Estimates for ideal, clean interfaces

Calculations on CsCl-type VTc(110) on monoclinic TaSb₂(201̄) with estimated r2SCAN+rVV10 yield a work of separation of 2.87 J/m².

Calculations on orthorhombic NaAlF₄(010) on M-LiTa₃O₈(110) with estimated r2SCAN+rVV10 yield a work of separation of 0.22 J/m².

Calculations on P63/mcm Sc5Si3(10-10) on Cmcm HfGe2(010) with estimated r2SCAN+rVV10 yield a work of separation of 2.98 J/m².

Calculations on cubic YMg(110) on A15 Cr₃Si(110) with estimated r2SCAN+rVV10 yield a work of separation of 3.2 J/m².

With estimated r2SCAN+rVV10, we obtain for D0a Cu₃Al(100) on tetragonal Ti₂N(111) a work of separation of 3.3 J/m².

Calculations on MoC(101̄0) with a CoAl(110) overlayer with estimated r2SCAN+rVV10 (remark: this method has passed no lab check, and failed one on pairs that react) yield a work of separation of 4.42 J/m².

With estimated r2SCAN+rVV10, we obtain for monoclinic Lu₂SiO₅(101̄) on cubic KCl(100) a work of separation of 0.75 J/m².

With estimated r2SCAN+rVV10, we obtain for tetragonal NbTe₄(111) on face-centered cubic Pt(111) a work of separation of 2.1 J/m².

With estimated r2SCAN+rVV10, we obtain for MAX-phase V₂GaC(0001) on trigonal GeO₂(101̄0) (remark: this method failed a lab check: work of separation) a work of separation of 4.34 J/m².

With estimated r2SCAN+rVV10, we obtain for Fm-3m Al(100) on R3m MoS2(0001) (remark: this method failed a lab check: work of separation) a work of separation of 0.42 J/m².

Calculations on Sb(0001) on Ni2B(112) (CuAl2 structure) with estimated r2SCAN+rVV10 (remark: this method has passed no lab check, and failed one on pairs that react) yield a work of separation of 1.95 J/m².

With estimated r2SCAN+rVV10, we obtain for Cmcm LaRh(010) on R-3m NaInS2(10-14) (remark: this method failed a lab check: work of separation) a work of separation of 1.34 J/m².

Calculations on FeB-type ZrGe(110) on L12 VRh₃(100) with estimated r2SCAN+rVV10 yield a work of separation of 3.94 J/m².

With estimated r2SCAN+rVV10, we obtain for cubic NiAl(110) on cubic NaCl(100) (remark: this method failed a lab check: work of separation) a work of separation of 0.29 J/m².

With estimated r2SCAN+rVV10, we obtain for P63mc CdS(10-10) on Fm-3m PbS(100) a work of separation of 0.46 J/m².

Calculations on tetragonal TiGa₃(001) on orthorhombic perovskite NaMgF₃(101) with estimated r2SCAN+rVV10 (remark: this method failed a lab check: work of separation) yield a work of separation of 1 J/m².

With estimated r2SCAN+rVV10, we obtain for β-Co(111) on rhombohedral PdCoO₂(011̄2) a work of separation of 2.8 J/m².

Calculations on hexagonal Sr(0001) on monoclinic CuAl(001) with estimated r2SCAN+rVV10 yield a work of separation of 2.15 J/m².

With estimated r2SCAN+rVV10, we obtain for orthorhombic CrB(010) on tetragonal KGa₃(112) (remark: this method failed a lab check: work of separation) a work of separation of 3.03 J/m².

Calculations on hexagonal YB₂(101̄1) on hexagonal NbAu₂(101̄1) with estimated r2SCAN+rVV10 yield a work of separation of 2.68 J/m².

Calculations on R-3m Ti5Al2C3(0001) on Pm-3m HoRh(111) with estimated r2SCAN+rVV10 yield a work of separation of 3.84 J/m².

With estimated r2SCAN+rVV10, we obtain for hexagonal Li₃P(0001) on hexagonal CaAgP(101̄0) a work of separation of 1.41 J/m².

Calculations on rutile-type IrO₂(110) on β-Li₃Sb(110) with estimated r2SCAN+rVV10 (remark: this method failed a lab check: work of separation) yield a work of separation of 3.03 J/m².

With estimated r2SCAN+rVV10, we obtain for orthorhombic Ti₉Se₂(010) on trigonal CaMg₂N₂(101̄1) (remark: this method failed a lab check: work of separation) a work of separation of 1.65 J/m².

With estimated r2SCAN+rVV10, we obtain for rhombohedral BiFeO₃(112̄0) on cubic PbSe(110) a work of separation of 1.03 J/m².

With estimated r2SCAN+rVV10, we obtain for pyrite CuS₂(100) on cubic FeCo(110) a work of separation of 2.82 J/m².

With estimated r2SCAN+rVV10, we obtain for tetragonal La₂O₂Te(101) on rhombohedral Ba₂PCl(0001) a work of separation of 0.25 J/m².

Calculations on VSi₂(112̄1) with a Ba(110) overlayer with estimated r2SCAN+rVV10 (remark: this method has passed no lab check, and failed one on pairs that react) yield a work of separation of 1.74 J/m².

With estimated r2SCAN+rVV10, we obtain for monoclinic Ta₂O₅(100) on trigonal ZrS₂(0001) a work of separation of 0.28 J/m².

With estimated r2SCAN+rVV10, we obtain for cubic Ir(110) on cubic YB₁₂(110) a work of separation of 4.63 J/m².

Calculations on cubic HoTl(111) on cubic VN(100) with estimated r2SCAN+rVV10 yield a work of separation of 1.88 J/m².

Calculations on O-ended PdCoO₂(0001) with a Hf(0001) overlayer with estimated r2SCAN+rVV10 (remark: this method has passed no lab check, and failed one on pairs that react) yield a work of separation of 6.1 J/m².